These calculated values have been blurred a little, so none is exact.

The approximate r2SCAN value of the upper bound on the migration barrier (in all three dimensions) for Cr migration by the interstitial mechanism in BeO (P63mc, wurtzite, charge +3, unpaired electrons: 3) is 2.58 eV.
Within approximate r2SCAN, the upper bound on the migration barrier (in all three dimensions) for B migration by the interstitial mechanism in YF3 (Pnma, orthorhombic, charge -1, unpaired electrons: 2) (remark: In HSE06 the form with 0 unpaired electrons is 0.13 eV lower, and its own barrier is 1.29 eV) comes to about 1.72 eV.
We report the approximate r2SCAN upper bound on the migration barrier (in all three dimensions) for vacancy-mediated fluorine diffusion on the oxygen sublattice in ZrO$_{2}$ (No. 137, tetragonal, q=+3) (remark: The guest and the vacancy have formal charges of one sign, so they may repel, and be kept together only by the definition) as about 0.70 eV.
The table lists the approximate r2SCAN upper bound on the migration barrier (in all three dimensions) for vacancy-mediated tin diffusion on the ruthenium sublattice in Ru as about 2.8 eV.
For the upper bound on the migration barrier (within the (0 1 0) plane) for copper interstitial migration in HfO$_{2}$ (No. 29, polar orthorhombic, q=+2, unpaired electrons: 1), the approximate r2SCAN value is 2.9 eV.
Here the upper bound on the migration barrier (in all three dimensions) for vanadium interstitial migration in Ga$_{2}$O$_{3}$ (No. 12, β-phase, q=+3, unpaired electrons: 2) (remark: In r2SCAN a form with the displaced host atom further from the guest, or the host further rearranged, lies up to 0.2 eV below the lowest compact form) is given by approximate r2SCAN as 1.0 eV.
For iron interstitial migration in ZrO$_{2}$ (No. 14, monoclinic, q=+3, unpaired electrons: 3) (remark: If the spin changes on the way, to 5 unpaired electrons, the barrier in r2SCAN could be as low as 2.87 eV; If the spin changes on the way, to 5 unpaired electrons, the barrier in HSE06 could be as low as 2.59 eV), we find the approximate r2SCAN upper bound on the migration barrier (in all three dimensions) to be 3.52 eV.
Checked the approximate r2SCAN upper bound on the migration barrier (in all three dimensions) for La migration by the vacancy mechanism in GeO2 (P42/mnm, rutile, on Ge's site, paired with a vacancy of Ge, charge -5) and got about 3.57 eV.
The table lists the approximate r2SCAN upper bound on the migration barrier (in all three dimensions) for Mg migration by the interstitial mechanism in GeO2 (P42/mnm, rutile, charge +2) as 2.37 eV.
System: tin interstitial migration in ZrSiO$_{4}$ (No. 141, zircon-type, q=0); functional: approximate r2SCAN; upper bound on the migration barrier (in all three dimensions): 1.77 eV.
With approximate r2SCAN, the upper bound on the migration barrier (in all three dimensions) for vacancy-mediated carbon diffusion on the oxygen sublattice in Ga$_{2}$O$_{3}$ (No. 12, β-phase, q=0) is 3.0 eV.
The upper bound on the migration barrier (within the (0 1 0) plane) obtained with approximate r2SCAN for vacancy-mediated tantalum diffusion on the hafnium sublattice in HfO$_{2}$ (No. 29, polar orthorhombic, q=-3) is 3.05 eV.
What does approximate r2SCAN give for the upper bound on the migration barrier (in all three dimensions) of vacancy-mediated tin diffusion on the nickel sublattice in NiSi (No. 62, orthorhombic)? about 2.7 eV.
Our approximate r2SCAN estimate of the upper bound on the migration barrier (in all three dimensions) for lanthanum interstitial migration in Al$_{2}$O$_{3}$ (No. 12, θ-phase, q=+3) is 2.89 eV.
